| Compound | Method | Remark | Result |
|---|---|---|---|
| TaTiScO$_x$ glass (Ta:Ti:Sc = 44:35:21) | ML-HSE06 | a learned potential made the glass | estimated E$_g$ (with band tails) 4.30 eV |
| amorphous Si68Al25Sr7 oxide | ML-r2SCAN | a learned potential made the glass | estimated E$_g$ (with band tails) 4.64 eV |
| Ge–Te glass (53 at.% Ge and 47 at.% Te) | ML-HSE06 | a learned potential made the glass | estimated band gap excluding tail states 1.23 eV |
| amorphous Si27As27Se35S11 | ML-r²SCAN+D3 | a learned potential made the glass | estimated band gap excluding tail states 2.01 eV |
| Si-Ti-Y-O-N glass (cation ratio Si:Ti:Y = 92:4:4, N/(N+O) = 0.13) | ML-r2SCAN | a learned potential made the glass | estimated E$_g$ (with band tails) 2.80 eV |
| Si–Sb–Se glass (9 at.% Si, 8 at.% Sb and 83 at.% Se) | ML-HSE06 | a learned potential made the glass | estimated band gap excluding tail states 2.08 eV |
| TaSiMgYO$_x$ glass (Ta:Si:Mg:Y = 48:27:13:12) | ML-r2SCAN | a learned potential made the glass | estimated E$_g$ (with band tails) 3.87 eV |
| Si–Sb–Te–Se glass (5 at.% Si, 22 at.% Sb, 65 at.% Te and 8 at.% Se) | ML-r²SCAN+D3 | a learned potential made the glass | estimated band gap excluding tail states 0.98 eV |
| amorphous Si71Al29 oxynitride with 13% N | ML-r2SCAN | a learned potential made the glass | estimated E$_g$ (with band tails) 4.08 eV |
| amorphous Ge18Sb12S70 | ML-r²SCAN+D3 | a learned potential made the glass | estimated band gap excluding tail states 2.18 eV |
| SiAlTaO$_x$ glass (Si:Al:Ta = 42:36:22) | ML-r2SCAN | a learned potential made the glass | estimated E$_g$ (with band tails) 3.79 eV |
| Si-Mg-O-N glass (cation ratio Si:Mg = 85:15, N/(N+O) = 0.36) | ML-HSE06 | a learned potential made the glass | estimated E$_g$ (with band tails) 4.48 eV |
| TaSiYO$_x$ glass (Ta:Si:Y = 52:37:11) | ML-HSE06 | a learned potential made the glass | estimated E$_g$ (with band tails) 4.95 eV |
| Si-Al-O-N glass (cation ratio Si:Al = 92:8, N/(N+O) = 0.3) | ML-HSE06 | a learned potential made the glass | estimated E$_g$ (with band tails) 4.83 eV |
| Ge–As–Se–S glass (5 at.% Ge, 7 at.% As, 65 at.% Se and 23 at.% S) | ML-r²SCAN+D3 | a learned potential made the glass | estimated band gap excluding tail states 1.80 eV |
| Si-Sc-O-N glass (cation ratio Si:Sc = 95:5, N/(N+O) = 0.36) | ML-r2SCAN | a learned potential made the glass | estimated E$_g$ (with band tails) 3.24 eV |
| amorphous Ge30As13Te57 | ML-HSE06 | a learned potential made the glass | estimated band gap excluding tail states 1.27 eV |
| a-Si0.52La0.3Al0.13Sr0.05O1.735 | ML-r2SCAN | a learned potential made the glass | estimated E$_g$ (with band tails) 4.50 eV |
| Ge–Sb–Se glass (24 at.% Ge, 36 at.% Sb and 40 at.% Se) | ML-HSE06 | a learned potential made the glass | estimated band gap excluding tail states 1.45 eV |
| Si-Al-O-N glass (cation ratio Si:Al = 50:50, N/(N+O) = 0.33) | ML-r2SCAN | a learned potential made the glass | estimated E$_g$ (with band tails) 3.50 eV |
| amorphous Ge32Si11Te43Ga14 | ML-HSE06 | a learned potential made the glass | estimated band gap excluding tail states 1.47 eV |
| silicon scandium oxide glass (Sc/(Si+Sc) = 0.12) | ML-HSE06 | a learned potential made the glass | estimated E$_g$ (with band tails) 6.01 eV |
| Sr-Si-O-N glass (cation ratio Sr:Si = 59:41, N/(N+O) = 0.4) | ML-HSE06 | a learned potential made the glass | estimated E$_g$ (with band tails) 3.13 eV |
| Ga–Ge–Sb–Se glass (4 at.% Ga, 11 at.% Ge, 5 at.% Sb and 80 at.% Se) | ML-HSE06 | a learned potential made the glass | estimated band gap excluding tail states 2.07 eV |
| Ga–Te–Se–S glass (11 at.% Ga, 68 at.% Te, 16 at.% Se and 5 at.% S) | ML-HSE06 | a learned potential made the glass | estimated band gap excluding tail states 1.27 eV |
| Ge–Sb–Se glass (25 at.% Ge, 7 at.% Sb and 68 at.% Se) | ML-r²SCAN+D3 | a learned potential made the glass | estimated band gap excluding tail states 1.71 eV |
| As–Sb–Te glass (11 at.% As, 32 at.% Sb and 57 at.% Te) | ML-HSE06 | a learned potential made the glass | estimated band gap excluding tail states 1.21 eV |
| Si–Sb–Se–S glass (5 at.% Si, 16 at.% Sb, 74 at.% Se and 5 at.% S) | ML-r²SCAN+D3 | a learned potential made the glass | estimated band gap excluding tail states 1.27 eV |
| SiScYO$_x$ glass (Si:Sc:Y = 74:16:10) | ML-r2SCAN | a learned potential made the glass | estimated E$_g$ (with band tails) 4.55 eV |
| Ge–As–Te glass (13 at.% Ge, 24 at.% As and 63 at.% Te) | ML-r²SCAN+D3 | a learned potential made the glass | estimated band gap excluding tail states 1.00 eV |
| amorphous Si71Ba25Y4 oxide | ML-r2SCAN | a learned potential made the glass | estimated E$_g$ (with band tails) 4.31 eV |
| SiTaScO$_x$ glass (Si:Ta:Sc = 65:28:7) | ML-r2SCAN | a learned potential made the glass | estimated E$_g$ (with band tails) 4.02 eV |